At the ML-r2SCAN, of the electrons alone, at long wavelengths level, SiW4Tc2Se8 (space group #2) shows a birefringence Δn of 0.410.